1. monoclinic GaY3B4 (11-2) surface in C2/m: ML-DFT (LDA) E_surf 1.5 J m⁻²
2. orthorhombic MoScB2 in Pmc2_1: ML-DFT-r2SCAN heat of formation -0.7 eV atom⁻¹
3. tetragonal MgAs2 (411) surface in I4_122: ML-r²SCAN+rVV10 E_surf 0.7 J m⁻²
4. BaNiO3 (10-10) with an Al (100) overlayer: ML-r²SCAN+rVV10 with HSE06 band edges (remark: this method failed a lab check) electron barrier height 0.6 eV
5. tetragonal CuCaGe (001) surface in P4/nmm: ML-DFT-r2SCAN E_surf 0.6 J m⁻²
6. In4Sb3Te9AsSe3 in P-1: ML-r²SCAN+rVV10 directionally averaged lattice thermal conductivity κ_l at room temperature for a monoisotopic composition (Peierls–Boltzmann equation, r2SCAN) 0.7 W/m-K
7. orthorhombic Co7Zn9Al7Ho in Cmc2_1: ML-DFT-r2SCAN bulk modulus B_0 123 GPa
8. CuCr5S8 in R3m, Cr and Cu on each other's sites, charge: 0: ML-DFT-r2SCAN formation energy of a close antisite pair 1.4 eV
9. Al0.5625Ga0.4375As/AlAs on GaAs(001): ML-HSE06+SOC (remark: this method failed a lab check) E_v(Al0.5625Ga0.4375As) - E_v(AlAs) 0.3 eV
10. monoclinic Ga2Zn8Ca in C2/m: ML-DFT-r2SCAN heat of formation -0.1 eV atom⁻¹
11. antifluorite lithium oxide, H interstitial, in the growth regime where the defect forms most readily: ML-r²SCAN with HSE06 band edges (remark: further charges may be stable) formation energy ΔE_f with the Fermi level at the center of the bandgap 2.4 eV
12. La4SeS3 in Pm-3m, (100) surface: ML-r²SCAN+rVV10 E_surf 0.8 J m⁻²